crystal; space group; method; ω_p [eV]
tetragonal Ni₅SnP₂; I4/mcm, tetragonal; ML-DFT (r2SCAN); 3.7